formula; symmetry; method; remark; result
Co54Y16B30 glass (at.%); -; ML-r²SCAN; a learned potential made the glass; material density 6.8 g/cm^3
amorphous Si0.65Al0.35O1.26N0.376; -; ML-r²SCAN; a learned potential made the glass; estimated energy gap including band tails 3.8 eV
Zn2Mg2O3Se; Cmm2; ML-r²SCAN; -; estimated band gap 2.1 eV
Fd-3m Si(111) on Pmn21 Ag3PS4(100); -; ML-r2SCAN+rVV10 with HSE06 band edges; -; barrier height for holes going from the film to the substrate 0.9 eV
V3Sb (100)/SnO (001) interface; -; ML-r2SCAN+rVV10; this method failed a lab check; work of separation 1.3 J/m2
magnesium palladium phosphide MgPd2P; Cmcm; ML-r2SCAN, quasi-harmonic to first order; -; r2SCAN-calculated average linear thermal expansivity at room temperature 15 ppm/K
LaMo4Mg intermetallic; F-43m; ML-r²SCAN; -; formation energy 0.3 eV atom⁻¹
Re(0001) on Si-ended La2SiO5(010) (X1 oxyorthosilicate structure); -; ML-r2SCAN+rVV10; this method failed a lab check; work of separation 1.1 J/m2